Predictions of a model fitted to DFT (not calculations)

[ML-r²SCAN+rVV10 with HSE06 band edges] Fm-3m LiF(100) on P-3m1 Ba5Ta4O15(0001): ΔE_v (LiF relative to Ba5Ta4O15) = -2.81 eV
[ML-r²SCAN+rVV10 with HSE06 band edges] In2O3(0001) (R-3c) covered by Mg2Ge(110) (Fm-3m): ΔE_v (Mg2Ge relative to In2O3) = 3.62 eV
[ML-r²SCAN+rVV10 with HSE06 band edges] Sr4As2O(001) (I4/mmm) covered by B6O(01-12) (R-3m): ΔE_v (B6O relative to Sr4As2O) = -0.47 eV
[ML-r²SCAN+rVV10 with HSE06 band edges] FeAs2(101) (Pnnm) covered by MgB9N(0001) (R-3m): ΔE_v (MgB9N relative to FeAs2) = -0.33 eV